Estimates, from a fitted model

# ML-estimated volume per atom [Å³]; ML-estimated linear thermal expansion coefficient [10⁻⁶ K⁻¹]; ML-estimated Debye temperature [kelvins]; ML-estimated bulk modulus [GPa]
Tb2TeSe2 | 29.5, 10, 203, 49
Al₂Zn₃Si₆O₁₈ (space group P6/mcc) | 12.32, 1.3, 641, 160
LuCaO₃ | 13.62, 10, 402, 120
Ga₄P₂O₁₁ | 11.57, 6.2, 507, 110
KSF5 | 15.94, 42, 194, 11
FeYS₃ | 19.61, 13, 319, 72
Nd₃BS₃O₃ | 17.70, 10, 332, 100
PdGd₂CaS₅ | 21.2, 12, 273, 78
S₂C₂N₂O | 17.13, 27, 204, 9
Mo₃CaTiO₁₂ | 14.68, 8, 383, 61
RbSrAs3O9 (space group P-1) | 15.34, 11, 329, 50
Eu₄HC₃Br₃N₆ | 18.18, 17, 235, 45
MgNdGe | 23.7, 14, 313, 64
Te3C12I2O12 | 17.95, 23, 187, 13
AgLi2BO3 | 10.80, 18, 359, 65
NaSeO₃ (space group P321) | 14.32, 32, 312, 31
Mg₂Sr₂As₃ (space group C2/m) | 25.9, 14, 303, 46
Fe₂Tl₂K₄Sb₂O₁₁ | 15.56, 14, 324, 80
ZnK₈C₆O₄ (space group C2/c) | 20.7, 26, 259, 27
YbLi₃Se₃O₁₂ (space group Cc) | 13.19, 15, 341, 48
LuV4Te4S5 | 21.2, 14, 224, 51
Na2SrCe2Ni2Se7 | 24.2, 16, 222, 45
V₂TbNaK₂O₈ | 15.63, 18, 360, 53
ClH₂LiO₅ | 10.12, 36, 370, 26
H₅I₆Cs₂OF (space group P2₁/c) | 28.9, 36, 110, 10
CuRb₅H₂O₄ | 20.4, 25, 187, 24
MnSi₂Ag₂Br₂O₅ | 16.82, 12, 253, 57
PdAg₃Ca | 19.42, 17, 226, 80
LaBi4ClO8 | 17.01, 15, 238, 68
AgCrK₂F₆ | 15.26, 21, 296, 53
CsH₃C₄Br₄O₄ | 19.03, 33, 147, 9
Cs2Hg3Te4 | 37.4, 25, 110, 19